Approximate values from a learned model for materials that may not exist.

Q: What does an ML model of a learned potential give for amorphous Si87Y13 oxide?
A: The mass density (ρ) is 2.52 g/cm^3.

Q: What does an ML model of a learned potential give for glassy GeSbTe (atomic ratio Ge:Sb:Te = 75:13:12)?
A: The mass density (ρ) is 5.17 g/cm^3.

Q: What does an ML model of a learned potential give for glassy Ti–Sr–Si–O (20.9 at.% Ti, 11.9 at.% Sr, 4.5 at.% Si and 62.7 at.% O)?
A: The mass density (ρ) is 4.15 g/cm^3.

Q: What does an ML model of a learned potential give for glassy GaGeS (atomic ratio Ga:Ge:S = 11:23:66)?
A: The mass density (ρ) is 2.71 g/cm^3.

Q: What does an ML model of a learned potential give for glassy Si–Y–Al–O–N (24.9 at.% Si, 8.9 at.% Y, 3.3 at.% Al, 52.2 at.% O and 10.7 at.% N)?
A: The mass density (ρ) is 3.19 g/cm^3.

Q: What does an ML model of a learned potential give for glassy Si–Mg–O–N (25.3 at.% Si, 16.2 at.% Mg, 42.2 at.% O and 16.4 at.% N)?
A: The mass density (ρ) is 2.71 g/cm^3.

Q: What does an ML model of a learned potential give for glassy Si–Sr–O–N (21.7 at.% Si, 20.8 at.% Sr, 44.3 at.% O and 13.2 at.% N)?
A: The mass density (ρ) is 3.67 g/cm^3.

Task: estimate the ML model of a learned potential result for amorphous Si60Mg40 oxynitride with 38% N.
Answer: mass density (ρ) 2.77 g/cm^3

Q: What does an ML model of a learned potential give for amorphous Ge82Sc18 oxynitride with 24% N?
A: The mass density (ρ) is 3.85 g/cm^3.

Q: What does an ML model of a learned potential give for glassy GaSiSe (atomic ratio Ga:Si:Se = 29:18:53)?
A: The mass density (ρ) is 4.08 g/cm^3.

Q: What does an ML model of a learned potential give for glassy TeSe (atomic ratio Te:Se = 51:49)?
A: The mass density (ρ) is 5.09 g/cm^3.

Q: What does an ML model of a learned potential give for amorphous Al40Y40S13Ta7 oxide?
A: The mass density (ρ) is 4.40 g/cm^3.